Values estimated by a neural network for materials that may not exist (not simulated directly).

Task: estimate the ML-r2SCAN result for CoNi2H4 (P4/mmm).
Answer: heat of formation 0.05 eV per atom